Neural-network predictions.

Q: What does ML-r²SCAN give for HfTi2Si12Mo5Pd in Cmmm?
A: The Drude plasma frequency is 2.46 eV.

Q: What does ML-r²SCAN, from the Fermi surface give for Ni4Zn3Sn intermetallic in C2/m, no. 12?
A: The mean plasma frequency is 5.78 eV.

Task: estimate the ML-r²SCAN result for YZrNi4Ir2 in Immm.
Answer: Drude plasma frequency 3.37 eV

Task: estimate the ML-r²SCAN result for YAu4Pd15 intermetallic in P4/mmm, no. 123.
Answer: Drude plasma frequency 4.26 eV